Estimated by a model fitted to DFT

compound; symmetry; system; theory; result
4H-SiC; -; pair made of magnesium replacing carbon and an iron interstitial; estimated HSE06; binding energy (positive if they attract) (Fermi level at mid-gap) 1.99 eV
wurtzite GaN; P63mc; Ti on Ga's site next to interstitial Li; estimated HSE06; binding energy (positive if they attract) (between neutral defects) 0.16 eV
o-HfO₂; Pca2₁; pair made of magnesium replacing hafnium and a fluorine interstitial; ML-HSE06; binding energy (positive if they attract) (Fermi level at the host's own trapped hole's level) -0.26 eV
beta-Ga₂O₃; -; pair made of fluorine replacing oxygen and an oxygen-on-gallium antisite defect; ML-HSE06; binding energy (positive if they attract) (F_O(+1) + O_Ga(0) → F_O–O_Ga(+1)) 1.06 eV
monoclinic ZrO₂; P2₁/c; pair made of strontium replacing zirconium and a missing zirconium atom; surrogate HSE06; binding energy (positive if they attract) (Sr_Zr(-2) + v_Zr(-4) → Sr_Zr–v_Zr(-6)) -0.84 eV
corundum (Al₂O₃); -; pair made of calcium replacing aluminum and a vanadium interstitial; ML-estimated HSE06; binding energy (positive if they attract) (Ca_Al(-1) + vanadium_i(+3) → Ca_Al–vanadium_i(+2)) 1.71 eV